Estimates from a network trained on simulations.

1. RuAg3F7 [No. 8]: ML-DFT-r2SCAN high-frequency dielectric constant 3.76
2. Sr26CaO27 [Fm-3m]: ML-PBEsol+U high-frequency dielectric constant 3.64
3. ZnMgBaP2 [No. 14]: ML-DFT-r2SCAN optical dielectric constant calculated with r2SCAN 8.5
4. AuHg2PO4 [No. 86]: ML-DFT-HSE06 high-frequency dielectric constant 4.51
5. cubic perovskite CoRbF3: ML-r²SCAN+U and HSE06 high-frequency dielectric constant 2.36
6. BaNb2O6 [Pbam]: ML-DFT-r2SCAN high-frequency dielectric constant 4.91
7. Cs2LiPO4 [Cmc21]: ML-DFT-r2SCAN high-frequency dielectric constant 2.63
8. RhLaSbO6 [No. 149]: ML-DFT-HSE06 high-frequency dielectric constant 4.55
9. EuAsO4 [No. 141]: ML-DFT-HSE06 high-frequency dielectric constant 3.36
10. MgY2Te4 [No. 12]: ML-DFT-HSE06 high-frequency dielectric constant 7.50
11. V4BaO9 [No. 85]: ML-HSE06, on the structure from r²SCAN+U high-frequency dielectric constant 3.56
12. Mo2P2O11 [No. 8]: ML-DFT-HSE06 high-frequency dielectric constant 3.39
13. Cs3V4O13B [No. 143]: ML-HSE06, on the structure from HSEsol optical dielectric constant ε∞ calculated with HSE06 3.03
14. α-spodumene (AlLiSi2O6): ML-DFT-r2SCAN high-frequency dielectric constant 2.76
15. ReCr2SrO6 [No. 4]: ML-r²SCAN+U high-frequency dielectric constant 6.21
16. Sr2MnO4 [I4/mmm]: ML-DFT-HSE06 high-frequency dielectric constant 5.07
17. Ca2As2O7 [No. 5]: ML-DFT-r2SCAN high-frequency dielectric constant 2.98
18. Sc2Ba3Sr2B2O11 [No. 119]: ML-DFT-r2SCAN optical dielectric constant calculated with r2SCAN 3.76
19. Au6Bi2ZrSe8S2 [No. 2]: ML-DFT-r2SCAN optical dielectric constant calculated with r2SCAN 13.6
20. TiZr2Fe2Ca3O12 [No. 142]: ML-HSE06, on the structure from r²SCAN+U high-frequency dielectric constant 3.88
21. Ga2GeS [No. 33]: ML-DFT-r2SCAN optical dielectric constant calculated with r2SCAN 11.2
22. VMg2AcN4 [No. 31]: ML-DFT-HSE06 high-frequency dielectric constant 5.58
23. ZnSc4HfAs6O24 [No. 8]: ML-DFT-r2SCAN high-frequency dielectric constant 3.39
24. RuInCu2O6 [No. 15]: ML-r²SCAN+U and HSE06 high-frequency dielectric constant 6.68